Learned estimates of DFT results for known or invented materials:

SrCaBiN2 (space group #47) | ML-r²SCAN | sunlight absorbed by an opaque piece 61.0 %
Rh3In2Sn2 (space group #12) | ML-r²SCAN | sunlight absorbed by an opaque piece 44.5 %
ZrTa2S6 (space group #12) | ML-r2SCAN+rVV10 | sunlight absorbed by an opaque piece 61.1 %
ZrAlV (space group F-43m) | ML-r²SCAN | sunlight absorbed by an opaque piece 45.2 %
CaLaAuGe (space group #216) | ML-r²SCAN | sunlight absorbed by an opaque piece 43.4 %
Pr2NiGe2 (space group P4/mbm) | ML-r²SCAN | sunlight absorbed by an opaque piece 50.1 %
VRh2Pt (space group #123) | ML-r²SCAN | sunlight absorbed by an opaque piece 28.9 %
RhLuMgAl (space group F-43m) | ML-r²SCAN | sunlight absorbed by an opaque piece 40.3 %
HfV2Co (space group #160) | ML-r²SCAN | sunlight absorbed by an opaque piece 36.2 %
Pt4RhIr (space group #71) | ML-r²SCAN | sunlight absorbed by an opaque piece 18.9 %
AgNi2P4 (space group #139) | ML-r²SCAN | sunlight absorbed by an opaque piece 49.7 %
Y2ScZn2Sb6Rh2 (space group #12) | ML-r²SCAN | sunlight absorbed by an opaque piece 45.2 %
Pd2Cu2Au (space group #12) | ML-r²SCAN | sunlight absorbed by an opaque piece 33.8 %
BaPd4SbBi2 (space group #137) | ML-r²SCAN | sunlight absorbed by an opaque piece 42.7 %
SrLaPt4 (space group #216) | ML-r²SCAN | sunlight absorbed by an opaque piece 41.4 %
Ac6Sc3Al12In15Rh4 (space group #8) | ML-r²SCAN | sunlight absorbed by an opaque piece 40.0 %
In3Ga2Nb2 (space group #71) | ML-r2SCAN+rVV10 | sunlight absorbed by an opaque piece 46.1 %
Ba3Pd2Sn4 (space group #12) | ML-r²SCAN | sunlight absorbed by an opaque piece 52.5 %
Ba4Cu3 (space group #12) | ML-r²SCAN | sunlight absorbed by an opaque piece 43.3 %
Ga16Cu5Ni35Pd8 (space group Cmmm) | ML-r²SCAN | sunlight absorbed by an opaque piece 35.2 %
Mn2ZnSn (space group #162) | ML-r²SCAN | sunlight absorbed by an opaque piece 41.7 %
Y18In3Fe2Sn6B3 (space group #71) | ML-r²SCAN | sunlight absorbed by an opaque piece 50.2 %
Cu3SiTe4 (space group I-42m) | ML-r²SCAN | sunlight absorbed by an opaque piece 66.0 %
Zr5CuSn3 (space group #193) | ML-r²SCAN | sunlight absorbed by an opaque piece 48.8 %